The following values are all machine-learning estimates of the named functional's results, rather than calculations or measurements. Some random noise has been added.

Here the relaxed work of separation (cost per unit area of detaching the film, with the impurity on the more favourable face) for Bi(0001) deposited over F at a dose of 5.5e14 cm^-2 on Pd2Si(0001) (Fe2P type) (remark: this method has passed no lab check, and failed one on pairs that react) is given by estimated r2SCAN+rVV10 as about 0.77 J/m².
With the estimated DFT (r2SCAN) functional, the minimum segregation energy (interface minus semiconductor interior, at the most favourable site) for Bi at a site normally held by Si at the interface of Si(100) with an overlayer of Lu5Si3 (remark: an idealized interface) works out to about -1.52 eV.
Estimated DFT (r2SCAN) puts the interfacial segregation energy for the ScSi/Si(111) interface with an extra Zr atom between lattice sites (remark: an idealized interface) at -1.1 eV.
With the estimated hybrid DFT (HSE06) functional, the binding energy (positive if they attract) (between neutral defects) for Al on Ti's site next to Si on O's site in anatase TiO2 (I41/amd) works out to about 1.1 eV.
Modelling the Mn(Si)-Ta(Si) complex in zinc-blende SiGe (an ordered alloy) with estimated hybrid DFT (HSE06), one finds that the Eb (neutral defects, energy released on pairing) is 1.2 eV.
The relaxed separation work that estimated r2SCAN+rVV10 assigns to an interface holding C impurities at 4.9e14 cm⁻² between W(110) and Si-terminated Ti3SiC2(0001) (312 MAX type) (remark: this method has passed no lab check, and failed one on pairs that react) is about 4.09 J/m².
The predicted best-site segregation energy (interface minus semiconductor interior) for Li at an interstitial site at an interface site in the LaGa2/Si(110) stack (remark: an idealized interface), using estimated DFT (r2SCAN), is -0.86 eV.
For C on O's site next to Nb on Ce's site in ceria (CeO2) (Fm-3m), the binding energy for neutral pair from neutral constituents (> 0 is attractive) at the estimated hybrid DFT (HSE06) level of theory is 2.4 eV.
We report the estimated DFT (r2SCAN) work of separation after relaxation for Mg(0001) on B-terminated VB2(0001) (aluminium diboride type) with B at a dose of 6.0e14 cm^-2 between them (remark: not checked against measurements) as 1.9 J/m².
